These calculated values have been blurred a little, so none is exact.

Checked the approximate r2SCAN with HSE06 band edges electron barrier for the LaIr₂/SiGe(100) interface (remark: this method failed its lab check) and got 0.80 eV.
If you need the binding energy (positive if they attract) (Fermi level at mid-gap) for Sn on Hf's site next to interstitial O in monoclinic HfO2 (P21/c), approximate hybrid DFT (HSE06) gives -0.22 eV.
The value we adopt for the approximate r2SCAN (VASP, unrelaxed, spin orbit: False) segregation energy from the bulk of Sb for Si in plane 1 (site 1, with 4 Si as neighbours) at a contact of amorphous Ti0.50Si0.50 on Si, sample 20 is -0.58 eV.
The approximate r2SCAN+rVV10 with HSE06 band edges data give the valence offset (film less substrate) for a cubic PbTe(110)/tetragonal SmSF(001) heterostructure (remark: 4f levels left out) as about 1.99 eV.
What does approximate hybrid DFT (HSE06) give for the transition level above valence band (0/-1) of the point defect N_O in rutile tin dioxide? about 2.48 eV.
